Surrogate-model predictions

[estimated HSE06] orthorhombic Si2N2O, extra, interstitial H atom beside a S atom occupying a N site (remark: shallow levels aren't counted): 0/-2 ionization level above the VBM = 5.98 eV
[ML-predicted HSE06] zinc-blende InP (F-43m), complex of a Ga_P substitution and substitutional molybdenum on the indium sublattice: binding energy with pair and constituents neutral = 1.85 eV
[surrogate HSE06] 2H-WSe2, Mg occupying one W site in the first coordination shell of Ga occupying one Se site: association energy for Ga_Se(-1) + Mg_W(-1) → Ga_Se–Mg_W(-2) = 0.78 eV
[estimated r2SCAN] ZrO2 (P21/c), Re hopping via vacancies, monoclinic, on Zr's site, paired with a vacancy of Zr, charge -1: hopping barrier for long-range diffusion = 3.32 eV
[surrogate HSE06] rhombohedral LaAlO3, Nb_La substitutional defect with P substituting for Al as its nearest neighbour: binding energy (positive if they attract) (Nb_La(0) + P_Al(0) → Nb_La–P_Al(0)) = 0.55 eV
[ML-HSE06] 2H-MoS2 (P63/mmc), Ti-on-Mo substitution with the Y_Mo substitutional defect as its nearest neighbour: pair binding energy at total charge -1 = 0.39 eV
[ML-predicted HSE06] hexagonal La2O3, F in place of one O atom paired with Te at an O site (remark: shallow levels aren't counted): position of the -1/-3 level above the VBM = 5.25 eV
[estimated HSE06] cubic BN, P substituting for B with F at a site normally held by N as its nearest neighbour (remark: shallow levels aren't counted): thermodynamic 0/-1 level above the valence band = 5.06 eV
[surrogate HSE06] 4H-SiC, Zn_Si-Zn_Si complex: neutral complex dissociation energy = 0.3 eV
[ML-estimated HSE06 hybrid DFT] baddeleyite-type hafnium(IV) oxide, complex formed by a missing oxygen atom and an interstitial vanadium atom (remark: shallow levels aren't counted): trap level Et − Ev (3+/2+) = 3.12 eV
[surrogate r2SCAN] orthorhombic YF3, mobile interstitial La, q = +3: migration enthalpy = 2.11 eV
[ML-predicted r2SCAN] ZnO (P63mc), interstitial Si atom in charge state 0, wurtzite: energy barrier for diffusion (excluding formation) = 0.95 eV
[ML-predicted r2SCAN] InGaAs2 (P-4m2), interstitial Mn atom carrying total charge +1, ordered zinc-blende: rate-limiting migration barrier = 0.44 eV
[ML-predicted HSE06] antiferrodistortive SrTiO3, vacancy left by a missing O atom immediately neighbouring substitutional Cu on the Ti site: binding energy (attraction positive) for Cu_Ti(0) + v_O(+2) → Cu_Ti–v_O(+2) = 0.67 eV
[ML-predicted HSE06] zinc-blende GaP, Li on the Ga sublattice next to the Na_Ga substitutional defect (remark: shallow levels aren't counted): transition level above valence band (-2/-3) = 1.09 eV
[ML-HSE06] zinc-blende GaAs (F-43m), nearest-neighbor pair of a Zr_Ga substitution and Mg substituting for Ga: binding energy for E_F pinned at the conduction band's bottom = 0.3 eV
[estimated r2SCAN] BAs (F-43m), Br atom at an interstitial site [+1], zinc-blende: activation energy for migration = 1.72 eV
[ML-predicted r2SCAN] ZnSe (F-43m), migration of interstitial Mn, zinc-blende, charge +1: long-range migration barrier = 0.48 eV
[ML-estimated r2SCAN] LiTaO3 (R3c), +2 state of vacancy-mediated S_O (V_O partner), rhombohedral: rate-limiting migration barrier = 2.03 eV
[estimated HSE06] beta-Ga2O3 (C2/m), lithium at a gallium site paired with scandium substituting for gallium: binding energy (positive if they attract) (between neutral defects) = 0.18 eV
[ML-predicted HSE06] α-quartz SiO2, B-on-Si substitution next to a single Ga atom replacing O (remark: shallow levels aren't counted): -1/-2 ionization level above the VBM = 6.19 eV
[estimated HSE06] cuprite Cu2O, Mo on Cu's site next to Sn on Cu's site: binding energy of the neutral pair = 0.5 eV
[ML-predicted r2SCAN] SnO (P4/nmm), Co(i) in charge state +2, tetragonal: migration barrier = 0.63 eV
[surrogate r2SCAN] CaF2 (Fm-3m), Ta_i, q = +5, fluorite-type: migration barrier = 3.34 eV